Machine-learning estimates, not calculations

1. PrCd(110)/Pt(111) interface: ML-r²SCAN+rVV10 interfacial work of separation 4 J/m^2
2. Mg(0001)/YAlO₃(100) (orthorhombic perovskite structure) interface: ML-r²SCAN+rVV10 (remark: this method failed a lab check: a work of adhesion's change between two substrates) interfacial work of separation 1.04 J/m^2
3. Nb₃Te(111)/Sb₂Te₂Se(0001) interface: ML-r²SCAN+rVV10 (remark: this method failed a lab check: work of separation) interfacial work of separation 2.33 J/m^2
4. P63/mcm Zr5Si3(10-10) on P4/mmm TiAl(101): ML-r²SCAN+rVV10 interfacial work of separation 3.45 J/m^2
5. Ce(111) on BN(0001) (layered boron nitride structure): ML-r²SCAN+rVV10 (remark: this method failed its lab check) interfacial work of separation 0.33 J/m^2
6. NiMnSb(111)/Cu₂HgSiTe₄(110) interface: ML-r²SCAN+rVV10 (remark: this method failed a lab check: work of separation) interfacial work of separation 1.85 J/m^2
7. Pd₇Se₄(010)/ScB₂(112̄0) interface: ML-r²SCAN+rVV10 interfacial work of separation 4 J/m^2
8. La₂Si₂O₇(001)/Cu₂ZnGeSe₄(001) interface: ML-r²SCAN+rVV10 interfacial work of separation 0.69 J/m^2
9. BaNb₄O₆(100)/CaS(100) interface: ML-r²SCAN+rVV10 (remark: this method failed a lab check: work of separation) interfacial work of separation 1.25 J/m^2
10. P-31m Ta2N(10-10) on Imm2 Cu2GeTe3(010): ML-r²SCAN+rVV10 interfacial work of separation 2.25 J/m^2
11. Sb₂Te(0001)/ThRh₃(111) interface: ML-r²SCAN+rVV10 interfacial work of separation 2.29 J/m^2
12. Cr₅B₃(001)/ZnO(112̄0) interface: ML-r²SCAN+rVV10 (remark: this method failed a lab check: work of separation) interfacial work of separation 3.38 J/m^2
13. NiB(010)/WSi₂(001) interface: ML-r²SCAN+rVV10 interfacial work of separation 2.92 J/m^2
14. TiGe₂(010)/TiB₂(0001) interface: ML-r²SCAN+rVV10 interfacial work of separation 4.46 J/m^2
15. ScGe₂(010)/hexagonal NbN(101̄0) interface: ML-r²SCAN+rVV10 interfacial work of separation 2.26 J/m^2
16. I4/mmm Bi2O2Se(112) on P-3m1 ZrSe2(0001): ML-r²SCAN+rVV10 interfacial work of separation 0.36 J/m^2
17. NdGa₂(0001)/rhombohedral Ga₂O₃(0001) interface: ML-r²SCAN+rVV10 (remark: this method failed a lab check: work of separation) interfacial work of separation 2.5 J/m^2
18. Zr₅Ge₃(0001)/RuAl(111) interface: ML-r²SCAN+rVV10 interfacial work of separation 4.73 J/m^2
19. PdAs₂(111)/WSe₂(0001) interface: ML-r²SCAN+rVV10 (remark: this method failed a lab check: work of separation) interfacial work of separation 0.68 J/m^2
20. Fm-3m YH2(110) on Pm-3m Ti3AlN(110): ML-r²SCAN+rVV10 interfacial work of separation 2.36 J/m^2
21. La₂BiO₂(103)/BaZnOS(010) interface: ML-r²SCAN+rVV10 (remark: this method failed a lab check: work of separation) interfacial work of separation 0.58 J/m^2
22. TiIr₃(100)/LaGaO₃(100) interface: ML-r²SCAN+rVV10 (remark: this method failed a lab check: work of separation) interfacial work of separation 2.43 J/m^2
23. Fm-3m Al(111) on Fm-3m K2Se(111): ML-r²SCAN+rVV10 (remark: this method failed a lab check: work of separation) interfacial work of separation 0.43 J/m^2
24. Zr₅Al₃C(101̄0)/MgCu₂(110) interface: ML-r²SCAN+rVV10 interfacial work of separation 2.98 J/m^2
25. PaN(111)/Ni₂Si(001) interface: ML-r²SCAN+rVV10 interfacial work of separation 4.09 J/m^2
26. TiC(100)/NiSb₂(010) interface: ML-r²SCAN+rVV10 interfacial work of separation 1.05 J/m^2
27. Fm-3m CaO(100) on I-4 BAsO4(100): ML-r²SCAN+rVV10 interfacial work of separation 0.5 J/m^2
28. P-421m BaTe3(001) on Pm-3m SrTiO3(100): ML-r²SCAN+rVV10 interfacial work of separation 0.4 J/m^2
29. P4/mmm MnPd(110) on Pnma PdGe(111): ML-r²SCAN+rVV10 interfacial work of separation 2.7 J/m^2
30. PtSi(011)/Co₂Si(100) interface: ML-r²SCAN+rVV10 interfacial work of separation 3.81 J/m^2
31. NbGe₂(0001)/PbS(111) interface: ML-r²SCAN+rVV10 (remark: this method failed a lab check: work of separation) interfacial work of separation 1.04 J/m^2
32. YIr₂(111)/Na₂PtO₂(011) interface: ML-r²SCAN+rVV10 (remark: this method failed a lab check: work of separation) interfacial work of separation 1.4 J/m^2